Formula & Symmetry & System & Theory & Remark & Result \\
\hline
amorphous W90Ta10 & - & - & ML-r²SCAN & a learned potential made the glass & formation energy 0.37 eV/atom \\
GaGe$_3$Sb & Imma & (103) facet & ML-r2SCAN+rVV10 & - & surface energy 0.93 J/m² \\
GeBi3As3W4S10 & P-1 & - & ML-HSE & - & predicted energy gap 0.93 eV \\
MgSiSb$_2$ & I-42d & (110) facet & ML-r2SCAN+rVV10 & - & ionization potential 5.13 eV \\
monolayer PtSe$_2$ contacted by Ag(111) & - & - & ML-r2SCAN+rVV10 with HSE06 band edges & this method failed a lab check & Schottky barrier height for electrons 0.73 eV \\
Mo$_3$C$_4$ & P-3m1 & (0001) facet & ML-r²SCAN & - & surface energy 2.18 J/m² \\
In$_{0.375}$Al$_{0.0625}$Ga$_{0.5625}$P/In$_{0.25}$Al$_{0.75}$As$_{0.6875}$Sb$_{0.3125}$ heterostructure (substrate: In$_{0.375}$Al$_{0.625}$As(001)) & - & - & ML-HSE06+SOC & this method failed a lab check & valence band step from In$_{0.25}$Al$_{0.75}$As$_{0.6875}$Sb$_{0.3125}$ to In$_{0.375}$Al$_{0.0625}$Ga$_{0.5625}$P -0.37 eV \\
Ge$_4$SbTe$_4$ & P3m1 & - & ML-HSE & - & predicted energy gap 0.00 eV \\
ZnTe/ZnS0.25Te0.75 on InP(001) & - & - & ML-HSE06+SOC & this method failed a lab check & conduction band step from ZnTe to ZnS$_{0.25}$Te$_{0.75}$ -0.45 eV \\
Tl$_9$GaPt$_3$S$_{12}$ & P1 & (10-1) facet & ML-r²SCAN & - & surface energy 0.17 J/m² \\
Ti$_2$Pd$_6$C & P4/mmm & - & ML-r²SCAN & - & predicted energy gap 0.00 eV \\
Sr$_2$Bi$_2$O$_5$ & P2$_1$/m & substitutional lanthanum impurity at the strontium site (LaSr), in the growth that favours it most & ML-r2SCAN with HSE06 band edges & further charges may be stable & formation energy ΔE$_f$ with the Fermi level at the center of the bandgap -0.29 eV \\
AgAs$_{15}$ & P-1 & - & ML-r2SCAN+rVV10 & - & average electron effective mass 0.44 m0 \\
amorphous Ti50Nb27Ge18Al5 oxide & - & - & ML-r2SCAN with HSE06's shift & a learned potential made the glass; this method failed a lab check & predicted Tauc gap 4.17 eV \\
Ge$_9$H$_{11}$N$_3$O$_2$S & Cc & - & ML-r2SCAN+rVV10 & - & predicted energy gap 2.55 eV \\
hexagonal PdTe(10-10) with an orthorhombic Ag$_3$Sn(001) overlayer & - & - & ML-r2SCAN+rVV10 & this method failed a lab check & ideal work of separation 1.15 J/m² \\